Estimated by a model fitted to DFT

Within ML-predicted r2SCAN+rVV10, cubic HfW2(100) on a hexagonal Be(0001) substrate is found to have a work of separation of 4 J/m².
Within ML-predicted r2SCAN+rVV10, rhombohedral LiPb(11-20) on a trigonal La2O2Se(0001) substrate (remark: this method failed a lab check: work of separation) is found to have a work of separation of 0.8 J/m².
Within ML-predicted r2SCAN+rVV10, tetragonal RbN3(001) on a tetragonal ThOS(001) substrate is found to have a work of separation of 0.6 J/m².
Within ML-predicted r2SCAN+rVV10, rock-salt NiO(100) on a cubic PbSe(100) substrate is found to have a work of separation of 0.7 J/m².
rhombohedral Ni3Se2(10-11) on a hexagonal PdTe(10-10) substrate was studied in ML-predicted r2SCAN+rVV10, where its work of separation equals 0.8 J/m².
F-43m AlSb(110) on R-3m RbSmO2(10-14) was studied in ML-predicted r2SCAN+rVV10, where its work of separation equals 0.7 J/m².
Within ML-predicted r2SCAN+rVV10, monoclinic Cu2GeS3(010) on a monoclinic Ga2Se3(010) substrate is found to have a work of separation of 1.1 J/m².
Within ML-predicted r2SCAN+rVV10, monoclinic NbAs2(20-1) on an orthorhombic CaH2(100) substrate (remark: this method failed a lab check: work of separation) is found to have a work of separation of 1.5 J/m².
Within ML-predicted r2SCAN+rVV10, P63/mmc Re(10-10) on Pm-3m MgPd(111) is found to have a work of separation of 3.3 J/m².
Within ML-predicted r2SCAN+rVV10, hexagonal Pd2Si(0001) on a tetragonal Mo3B2(110) substrate is found to have a work of separation of 4 J/m².
Pm-3m ScRh3(111) on P63/mmc Ta3AlC2(0001) was studied in ML-predicted r2SCAN+rVV10, where its work of separation equals 5.2 J/m².
Within ML-predicted r2SCAN+rVV10, orthorhombic YGe3(010) on an orthorhombic Ru2Si(001) substrate is found to have a work of separation of 3.7 J/m².
Within ML-predicted r2SCAN+rVV10, cubic V3Sn(100) on a trigonal Pr2O2S(0001) substrate (remark: this method failed a lab check: work of separation) is found to have a work of separation of 1.7 J/m².
Within ML-predicted r2SCAN+rVV10, hexagonal Nb3S4(11-20) on a bcc Nb(100) substrate is found to have a work of separation of 2.5 J/m².
marcasite-type CuSe2(010) on an antiperovskite K3OI(100) substrate was studied in ML-predicted r2SCAN+rVV10 (remark: this method failed a lab check: work of separation), where its work of separation equals 0.9 J/m².
the α-MoB-type WB(112)/Li(110) interface was studied in ML-predicted r2SCAN+rVV10 (remark: this method has passed no lab check, and failed one on pairs that react), where its work of separation equals 2.4 J/m².